SrNi4O8 (C2/m); ML-HSE06; electronic dielectric constant: 5.5
CdAl₄MnSrO₁₀ (#2); ML-r2SCAN; low-frequency dielectric constant: 11
Ni₂Ge(101) [Pnma]/Mg₂SiO₄(100) [Pnma] interface; ML-r2SCAN+rVV10 with HSE06 band edges (remark: this method failed a lab check); n-SBH: 3.5 eV
ScNbO4 (P2/c), F on O's site; ML-HSE06 (remark: further charges may be stable); charge-state transition level (0/+1) referenced to the VBM: 4.2 eV
Al₄Co₅Mn (#12); ML-r2SCAN; incompressibility: 176 GPa
amorphous P20W22Te42Se16; ML-r2SCAN (remark: a learned potential made the glass); zero-frequency dielectric constant: 19
monolayer PdSe2 on PtTe; ML-r2SCAN+rVV10; rigid work of separation: 0.3 J/m²
C₁₅H₁₅ClN₄O₄ (#2); ML-HSE06; predicted band-gap energy: 3.2 eV